Formula	Symmetry	System	Method	Remark	Result
AuScF6	R-3, No. 148	at 300 K	ML-r2SCAN+U	-	phonon thermal conductivity of the isotopically pure crystal 4 W/mK
a-AlBON (26 at.% Al, 15.3 at.% B, 52.3 at.% O and 6.5 at.% N)	-	-	ML-r2SCAN+rVV10	a learned potential made the glass	energy of formation -2.7 eV per atom